The ML-estimated volume per atom of BaRh4Sb10Bi2 is 24.8 Å³.

The ML-estimated volume per atom of GeIr0.4Rh0.6 is 14.88 Å³.

The ML-estimated volume per atom of AgYb2NaF8 is 13.86 Å³.

The ML-estimated volume per atom of LaV1.6Fe2.4H4NO8F8 is 12.05 Å³.

The ML-estimated volume per atom of Cd10NaP7 is 24.8 Å³.

The ML-estimated volume per atom of Mg2Yb3 is 33.3 Å³.

The ML-estimated volume per atom of Rh0.8Ni0.2N2 (space group #136) is 8.87 Å³.

The ML-estimated volume per atom of Fe2SrRbB2O6F is 13.73 Å³.

The ML-estimated volume per atom of AgCsTe is 38.3 Å³.

The ML-estimated volume per atom of CsBHC2F3 is 15.36 Å³.

The ML-estimated volume per atom of ScH3NI3 (space group #2) is 24.5 Å³.

The ML-estimated volume per atom of Ce6B2O3Br3 is 21.3 Å³.

The ML-estimated volume per atom of CsSi2Sb3 is 34.3 Å³.